Crystal, Functional, Remark, Estimated optical band gap (Tauc) [eV]
"a-Ta2O5–ZrO2–BaO (33.3 mol% Ta2O5, 44 mol% ZrO2, 22.7 mol% BaO)", ML-r²SCAN with HSE06's shift, a learned potential made the glass; this method failed a lab check, 4.9
a-CaO-PbO (molar ratio 84:16), ML-r²SCAN with HSE06's shift, a learned potential made the glass; this method failed a lab check, 3.1
"a-Al2O3–B2O3–SiO2 (55.1 mol% Al2O3, 31.8 mol% B2O3, 13.1 mol% SiO2)", ML-r²SCAN with HSE06's shift, a learned potential made the glass; this method failed a lab check, 6.4
amorphous Si82Ti18 oxide, ML-r²SCAN with HSE06's shift, a learned potential made the glass; this method failed a lab check, 5.0